{"compound": "crystalline Al–SiO2 interface", "method": "ML-DFT-r2SCAN", "remark": "a learned potential made the glass; this method failed a lab check", "effective work function [eV]": 3.87}
{"compound": "tetragonal BaGe2Sb2", "space_group": "P4_2mc, #105", "method": "ML-DFT-r2SCAN", "shear modulus G [GPa]": 23.1}
{"compound": "orthorhombic MnZn6IrPt6", "space_group": "Cmmm, #65", "system": "Pt–Mn exchange defect, charge: 0", "method": "ML-DFT-r2SCAN", "antisite pair formation energy (nearby sites) [eV]": 0.65}
{"compound": "LaPt5 contact on InAlP2 (001)", "method": "ML-DFT-r2SCAN", "interface energy per unit area [J m-2]": 0.14}
{"compound": "triclinic Ag10Si4O13", "space_group": "P-1, #2", "system": "nitrogen-on-oxygen substitution", "method": "ML-DFT-HSE06", "remark": "further charges may be stable", "acceptor level (0/-) above E_v [eV]": 1.19}
{"compound": "rhombohedral Cu2Ca2Ni3C5", "space_group": "R-3m, #166", "system": "(11-26) surface", "method": "ML-DFT-r2SCAN", "electron work function [eV]": 3.52}
{"compound": "Hf3ReV2", "space_group": "P-6m2", "method": "ML-DFT-r2SCAN", "predicted E_gap [eV]": 0.00}
{"compound": "tetragonal Rb3SrCo2(SCN)7", "space_group": "I-42m, #121", "method": "ML-DFT-r2SCAN", "electron band mass [m0]": 17.7}
{"compound": "Pm-3m SrMg(111) on Ama2 Sr2SnS4(010)", "method": "ML-r2SCAN+rVV10 with HSE06 band edges", "remark": "this method failed a lab check", "Schottky barrier to the conduction band [eV]": 0.53}
{"compound": "InAlSb (In fraction 0.9375)/InAlSb (In fraction 0.875) on a (001) InAs0.4375Sb0.5625 substrate", "method": "ML-HSE06+SOC", "remark": "this method failed a lab check", "conduction band offset E_c(In0.875Al0.125Sb) − E_c(In0.9375Al0.0625Sb) [eV]": 0.07}
{"compound": "non-crystalline Si0.74Al0.26O0.92N0.64", "method": "ML-r2SCAN+rVV10", "remark": "a learned potential made the glass", "density [g cm⁻³]": 2.80}
{"compound": "tetragonal Co5Zn4", "space_group": "I4/mmm, #139", "method": "ML-DFT-PBEsol", "ρ(300 K) [μΩ cm]": 8.2}
{"compound": "orthorhombic Ca2ZrO4", "space_group": "Pbam, #55", "method": "ML-DFT-r2SCAN", "remark": "without LO-TO splitting", "maximum zone-center phonon frequency (no LO-TO splitting) [cm⁻¹]": 648}
{"compound": "tetragonal RaPb4Au2O8", "space_group": "I4/mmm, #139", "system": "radium-on-gold antisite defect", "method": "ML-r2SCAN with HSE06 band edges", "remark": "further charges may be stable", "acceptor level (0/-) above E_v [eV]": 0.64}
{"compound": "ML WSSe (S side down) contacted by NiSi2 (110)", "method": "ML-r2SCAN+rVV10 with HSE06 band edges", "remark": "this method failed a lab check", "Schottky barrier to the conduction band [eV]": 0.87}
{"compound": "Al3Sc (111) in contact with rutile-structured TiO2 (101)", "method": "ML-r2SCAN+rVV10 with HSE06 band edges", "Schottky barrier to the conduction band [eV]": 0.33}
{"compound": "hexagonal Hf5GaN3", "space_group": "P6_3/mcm, #193", "method": "ML-DFT-r2SCAN", "bulk modulus B [GPa]": 201}
{"compound": "tetragonal LaRhGe2Si", "space_group": "I4mm, #107", "method": "ML-DFT-r2SCAN", "formation enthalpy [eV/atom]": -0.80}
{"compound": "orthorhombic Ga2SiSe4", "space_group": "I222, #23", "system": "(010) surface", "method": "ML-r2SCAN+rVV10", "surface energy σ [J m-2]": 0.32}
{"compound": "cubic BAs (110) deposited on orthorhombic SrN6 (001)", "method": "ML-r2SCAN+rVV10 with HSE06 band edges", "valence band offset E_v(BAs) − E_v(SrN6) [eV]": 2.87}
{"compound": "triclinic C24H28Co2", "space_group": "P-1, #2", "method": "ML-DFT-r2SCAN", "static dielectric constant κ": 4.05}
{"compound": "trigonal TiAs8W3", "space_group": "P3m1, #156", "system": "(11-22) surface", "method": "ML-DFT-r2SCAN", "surface energy σ [J m-2]": 1.08}
{"compound": "LaPt2B", "space_group": "P6222", "system": "(11-20) surface", "method": "ML-DFT-r2SCAN", "surface energy σ [J m-2]": 1.33}
{"compound": "Pm-3m RuAl(100) on R-3m Al4C3(0001)", "method": "ML-r2SCAN+rVV10 with HSE06 band edges", "remark": "this method failed a lab check", "Schottky barrier to the conduction band [eV]": 0.79}
{"compound": "hexagonal Hg3Ag", "space_group": "P6_3/mcm, #193", "method": "ML-DFT-r2SCAN", "predicted E_gap [eV]": 0.00}
{"compound": "ScAu contact on GaSb (110)", "method": "ML-r2SCAN with HSE06 band edges", "remark": "this method failed a lab check", "Schottky barrier to the conduction band [eV]": 0.23}
{"compound": "Ir(111) on CaF2(110) (fluorite structure)", "method": "ML-r2SCAN+rVV10 with HSE06 band edges", "Schottky barrier to the conduction band [eV]": 5.15}
{"compound": "tetragonal LaRhGa6", "space_group": "P4/mmm, #123", "system": "(102) surface", "method": "an ML model of the study of adsorption in HSE06 (starting from r2SCAN's structures)", "adsorption energy E_ads of H at the HSE06 level [eV]": -0.30}
{"compound": "cubic ZnS (111)A grown on monoclinic Zn3Mo2O9 (001)", "method": "ML-r2SCAN+rVV10", "remark": "this method failed a lab check", "work of interfacial separation [J m-2]": 0.91}
{"compound": "LaPd2Cu", "space_group": "I4/mmm", "system": "neutral Cu vacancy, Cu-rich", "method": "ML-DFT-r2SCAN", "E_form [eV]": 0.08}
{"compound": "AlAsP (P fraction 0.75)/AlP on a (001) GaAs0.5P0.5 substrate", "method": "ML-HSE06+SOC", "remark": "this method failed a lab check", "valence band offset E_v(AlAs0.25P0.75) − E_v(AlP) [eV]": 0.12}
{"compound": "crystalline NbC–HfO2 interface", "method": "ML-DFT-r2SCAN", "remark": "a learned potential made the glass", "W_sep (unrelaxed) [J m-2]": 1.63}